Estimates for ideal, clean interfaces

Q: What does estimated r²SCAN+rVV10 give for a monoclinic Nb₂Se(100)/cubic LaN(100) stack (remark: this method failed a lab check: work of separation)?
A: The work of interfacial separation is 1.3 J/m^2.

Q: What does estimated r²SCAN+rVV10 give for an A15 Nb₃Au(100)/B2 TbMg(110) stack?
A: The work of interfacial separation is 2.77 J/m^2.

Task: estimate the estimated r²SCAN+rVV10 result for an orthorhombic AuSn₄(010)/cubic CaS(100) stack (remark: this method failed a lab check: work of separation).
Answer: work of interfacial separation 0.59 J/m^2

Q: What does estimated r²SCAN+rVV10 give for a trigonal BaZnO₂(01-12)/defect chalcopyrite ZnIn₂Te₄(100) stack?
A: The work of interfacial separation is 0.51 J/m^2.

Q: What does estimated r²SCAN+rVV10 give for a rhombohedral LiPb(01-12)/L12 ThRh₃(100) stack?
A: The work of interfacial separation is 3.28 J/m^2.

Q: What does estimated r²SCAN+rVV10 give for a bcc Li(100)/cubic NaBr(100) stack (remark: this method failed a lab check: work of separation)?
A: The work of interfacial separation is 0.29 J/m^2.

Q: What does estimated r²SCAN+rVV10 give for a cubic VH₂(111)/C15 YNi₂(111) stack?
A: The work of interfacial separation is 2.66 J/m^2.

Task: estimate the estimated r²SCAN+rVV10 result for a fcc Co(111)/γ-AgI(110) stack (remark: this method failed a lab check: work of separation).
Answer: work of interfacial separation 1.18 J/m^2

Task: estimate the estimated r²SCAN+rVV10 result for a rhombohedral ZnSnF₆(01-12)/chalcopyrite AgAlTe₂(110) stack.
Answer: work of interfacial separation 0.34 J/m^2

Q: What does estimated r²SCAN+rVV10 give for a rhombohedral As(0001)/tetragonal GeO₂(110) stack (remark: this method failed a lab check: work of separation)?
A: The work of interfacial separation is 0.39 J/m^2.

Task: estimate the estimated r²SCAN+rVV10 result for an orthorhombic Co₂Si(100)/β-Mg₂V₂O₇(001) stack (remark: this method failed a lab check: work of separation).
Answer: work of interfacial separation 1.78 J/m^2

Q: What does estimated r²SCAN+rVV10 give for an orthorhombic TiGe₂(010)/rhombohedral ZnTiO₃(0001) stack (remark: this method failed a lab check: work of separation)?
A: The work of interfacial separation is 1.14 J/m^2.

Q: What does estimated r²SCAN+rVV10 give for a rock-salt HgPo(100)/AuCu3-type TmIn₃(110) stack?
A: The work of interfacial separation is 1.57 J/m^2.

Q: What does estimated r²SCAN+rVV10 give for a bcc Na(110)/cubic SrCl₂(110) stack (remark: this method failed a lab check: work of separation)?
A: The work of interfacial separation is 0.27 J/m^2.

Task: estimate the estimated r²SCAN+rVV10 result for a tetragonal ZrH₂(101)/monoclinic Pd₅B₂(201) stack.
Answer: work of interfacial separation 2.71 J/m^2

Q: What does estimated r²SCAN+rVV10 give for a CrB-type TaB(111)/tetragonal Pd₄S(110) stack?
A: The work of interfacial separation is 4.67 J/m^2.

Q: What does estimated r²SCAN+rVV10 give for an α2-Ti₃Al(0001)/palmierite-type Sr₃V₂O₈(0001) stack (remark: this method failed a lab check: work of separation)?
A: The work of interfacial separation is 1.43 J/m^2.

Task: estimate the estimated r²SCAN+rVV10 result for a hexagonal WC(10-10)/cubic SrMg(100) stack.
Answer: work of interfacial separation 2.81 J/m^2

Task: estimate the estimated r²SCAN+rVV10 result for an orthorhombic Pd₂B(101)/cubic Nb₃Pt(110) stack.
Answer: work of interfacial separation 4.16 J/m^2

Q: What does estimated r²SCAN+rVV10 give for Fm-3m LaTe(100) on P4/nmm BaHI(001) (remark: this method failed a lab check: work of separation)?
A: The work of interfacial separation is 0.6 J/m^2.

Q: What does estimated r²SCAN+rVV10 give for a cubic TiC(100)/body-centered tetragonal In(101) stack?
A: The work of interfacial separation is 1.58 J/m^2.

Task: estimate the estimated r²SCAN+rVV10 result for P63/mmc Co(0001) on R3c LiNbO3(11-20) (remark: this method failed a lab check: work of separation).
Answer: work of interfacial separation 1.62 J/m^2